According to ML-r²SCAN shifted to the HSE06 gap, CaSnH2Cl2 (space group No. 99) has an efficiency of an ideal solar cell 0.5 μm thick by direct absorption of 3 %.
According to ML-r²SCAN+rVV10 shifted to the HSE06 gap, Ca3In4O9 (calcium indium oxide) (space group No. 12) has an efficiency of an ideal solar cell 0.5 μm thick by direct absorption of 0 %.
According to ML-r²SCAN+rVV10 shifted to the HSE06 gap, C16H10AgClAs2O4 (space group No. 7) has an efficiency of an ideal solar cell 0.5 μm thick by direct absorption of 0 %.
At the ML-r²SCAN shifted to the HSE06 gap level, barium dimolybdate (space group No. 4) shows an efficiency of an ideal solar cell 0.5 μm thick by direct absorption of 0 %.